Surrogate-model predictions

Q: What does surrogate hybrid DFT (HSE06) give for the W_Hf-Ti_Hf associate in monoclinic HfO2 (remark: shallow levels aren't counted)?
A: The trap level Et − Ev (3-/2-) is 5.55 eV.

Task: estimate the ML-hybrid DFT (HSE06) result for the Zr_Si-Ba_Si associate in low quartz (SiO2) (remark: shallow levels aren't counted).
Answer: trap level Et − Ev (2-/-) 3.63 eV

Q: What does estimated DFT (r2SCAN) give for migration of the He interstitial in TiC (space group Fm-3m, No. 225) (rock-salt)?
A: The migration barrier is 0.98 eV.

Task: estimate the estimated hybrid DFT (HSE06) result for Li on Be's site next to a vacancy of Be in wurtzite BeO (space group P63mc).
Answer: pairing energy (energy released on pairing) for (Li_Be–V_Be)^{3-} formed from Li_Be^{-} + V_Be^{2-} -1.16 eV

Q: What does estimated hybrid DFT (HSE06) give for Se on P's site next to interstitial K in zinc-blende GaP (space group F-43m)?
A: The pairing energy (energy released on pairing) for (Se_P–K_i)^{0} formed from Se_P^{+} + K_i^{+} + 2 e⁻ is -0.13 eV.

Task: estimate the ML-estimated hybrid DFT (HSE06) result for Ba on La's site next to Ti on La's site in hexagonal La2O3 (space group P-3m1).
Answer: pairing energy (energy released on pairing) for (Ba_La–Ti_La)^{-} formed from Ba_La^{-} + Ti_La^{0} 0.23 eV

Q: What does ML-hybrid DFT (HSE06) give for migration of the H interstitial in BAs (space group F-43m, No. 216) (zinc-blende, charge state -1)?
A: The migration barrier is 1.11 eV.

Q: What does ML-estimated hybrid DFT (HSE06) give for Ag on Si's site next to S on Si's site in diamond cubic Si (space group Fd-3m)?
A: The pairing energy (energy released on pairing) for Fermi energy at mid-gap is 2.09 eV.

Q: What does estimated DFT (r2SCAN) give for migration of the Si interstitial in LiTaO3 (space group R3c, No. 161) (rhombohedral, charge state 0)?
A: The migration barrier is 0.96 eV.

Task: estimate the ML-hybrid DFT (HSE06) result for the V_Te-Al_Zn associate in ZnTe.
Answer: pairing energy (energy released on pairing) for neutral pair from neutral constituents 0.16 eV

Task: estimate the surrogate hybrid DFT (HSE06) result for the Na_Al-Mg_Al associate in θ-Al2O3 (space group C2/m, No. 12) (remark: shallow levels aren't counted).
Answer: trap level Et − Ev (2-/-) 1.78 eV

Q: What does ML-hybrid DFT (HSE06) give for interstitial C next to interstitial N in wurtzite AlN (space group P63mc)?
A: The pairing energy (energy released on pairing) for Fermi energy at the valence band edge is -0.47 eV.

Q: What does ML-predicted hybrid DFT (HSE06) give for the Sc_Zn-In_Zn associate in ZnO?
A: The pairing energy (energy released on pairing) for (In_Zn–Sc_Zn)^{2+} formed from In_Zn^{+} + Sc_Zn^{+} is -0.45 eV.

Q: What does ML-predicted hybrid DFT (HSE06) give for the Mg_Sn-Cu_Sn associate in rutile SnO2?
A: The pairing energy (energy released on pairing) for (Cu_Sn–Mg_Sn)^{4-} formed from Cu_Sn^{2-} + Mg_Sn^{2-} is -1.07 eV.

Task: estimate the ML-hybrid DFT (HSE06) result for S on C's site next to interstitial Cl in C (space group Fd-3m) (remark: shallow levels aren't counted).
Answer: trap level Et − Ev (0/+) 3.41 eV

Task: estimate the estimated hybrid DFT (HSE06) result for migration of the Be interstitial in SiC (space group F-43m, No. 216) (3C, charge state 0).
Answer: migration barrier 2.19 eV